Machine-learning estimates, not calculations

formula & symmetry & case & method & migration barrier [eV] \\
\hline
4H-silicon carbide & - & interstitial magnesium (Mg$_{\mathrm{i}}$) diffusion, q = 0 & ML-estimated r2SCAN & 2.3 \\
ZnS & F-43m & Se migration by the vacancy mechanism, zinc-blende, on S's site, paired with a vacancy of S, charge -2 & surrogate r2SCAN & 2.92 \\
Ga2O3 & C2/m & P migration by the interstitial mechanism, β-phase, charge +1 & surrogate HSE06 & 1.01 \\
zincblende gallium(III) arsenide & - & interstitial silicon (Si$_{\mathrm{i}}$) diffusion, q = +4 & ML-predicted r2SCAN & 1.66 \\
garnet Y$_3$Al$_5$O$_{12}$ & - & interstitial antimony (Sb$_{\mathrm{i}}$) diffusion, q = +3 & surrogate r2SCAN & 1.35 \\
GeO2 & P42/mnm & Be migration by the vacancy mechanism, rutile, on Ge's site, paired with a vacancy of Ge, charge -6 & ML-r2SCAN & 2.01 \\
monoclinic hafnia & - & migration of the N$_{\mathrm{O}}$–Va$_{\mathrm{O}}$ pair, q = +1 & estimated HSE06 & 2.32 \\
wurtzite gallium(III) nitride & - & interstitial cobalt (Co$_{\mathrm{i}}$) diffusion, q = +3 & surrogate r2SCAN & 1.98 \\